# Predictions of a model fitted to DFT for materials that may not exist (not first-principles results)

ML-r2SCAN+rVV10 run on double-layer VSbS4 (remark: this method failed a lab check) finished: work of separation = 0.28 J/m2
ML-r2SCAN+rVV10 run on amorphous Pt74Si16B10 oxynitride with 47% N (remark: a learned potential made the glass) finished: elastic modulus (E) = 99 GPa
ML-r2SCAN+rVV10 run on W(110)–ML arsenene interface finished: work of adhesion W_adh for rigid separation = 2.2 J/m2
ML-r2SCAN meta-GGA run on tungsten-iridium-gold amorphous alloy (51 at.% W, 42 at.% Ir and 7 at.% Au) (remark: a learned potential made the glass) finished: density = 16.5 g/cc